NiTc$_{3}$ (Pm$\bar{3}$m)
functional: ML-r²SCAN
modulus of rigidity: 144 GPa

C$_{3}$F (R$\bar{3}$m)
functional: ML-r²SCAN
modulus of rigidity: 60 GPa

SmCuPb (P63/mmc)
functional: ML-r²SCAN
modulus of rigidity: 42.6 GPa

Cd$_{2}$Ca$_{6}$SO$_{7}$ (R3m)
functional: ML-r²SCAN+rVV10
modulus of rigidity: 50 GPa

Fe2SnGeF12 (R-3)
functional: ML-r²SCAN
modulus of rigidity: 19.9 GPa

C$_{8}$H$_{5}$NO$_{4}$ (Pna2$_{1}$)
functional: ML-r²SCAN+rVV10
modulus of rigidity: 6.3 GPa

Cs$_{2}$GaH$_{3}$V$_{4}$O$_{14}$ (P2$_{1}$/c)
functional: ML-r²SCAN
modulus of rigidity: 13.6 GPa

AlZrSc$_{2}$ (I4/mmm)
functional: ML-r²SCAN
modulus of rigidity: 45.8 GPa